compound & space group & case & method & result \\
\hline
tetragonal Ba$_4$Ta$_3$O$_{10}$ & I4/mmm & - & ML-r2SCAN meta-GGA & Debye temperature from the mean phonon frequency 548 K \\
orthorhombic LiCdVO$_4$ (lithium cadmium vanadate) & Pnma & - & ML-r2SCAN+U shifted to the HSE06 gap & refractive index at a wavelength of 589 nm 2.1 \\
orthorhombic PbGa$_2$S$_4$ & Cccm & - & ML-r2SCAN shifted to the HSE06 gap+SOC & predicted E$_{onset}$ − E$_g$ 0.20 eV \\
monoclinic Ba$_7$Te$_4$PdAu & P2/m & - & ML-r2SCAN+rVV10 & wavelength of the dip in R(λ) 630 nm \\
MgAgSn2 & Cmcm & - & ML-r2SCAN meta-GGA & unscreened Drude plasma frequency ħω_p 6.2 eV \\
orthorhombic ScAg$_3$Bi$_2$S$_6$ & Pnma & - & ML-r2SCAN+rVV10 & atomisation energy per atom including spin-orbit effects 3.6 eV/atom \\
tetragonal WPd$_{12}$Y$_3$ & P4/mmm & - & ML-r2SCAN meta-GGA & atomisation energy per atom including spin-orbit effects 5.0 eV/atom \\
trigonal Ba$_2$SnTe$_3$ & P-3m1 & - & ML-r2SCAN+rVV10 & in-plane (ab) electron effective mass 0.26 m₀ \\
tetragonal KHBr$_4$ & I4/mcm & - & ML-r2SCAN+rVV10 & electron effective mass along the c axis 0.9 m₀ \\
Hf2OSe3 & C2/m & - & ML-r2SCAN meta-GGA & predicted derivative of the band gap with respect to ln V 2.2 eV \\
Na2ZnSnO4 & Pc & at 300 K & ML-r2SCAN meta-GGA & frequency ω at which the normalized cumulative κ$_L$ reaches 90% 128 cm-1 \\
ScZr2IrPt2Ga3 & Amm2 & - & ML-r2SCAN meta-GGA & rms electron group velocity at E$_F$ 3.8 ×10⁵ m/s \\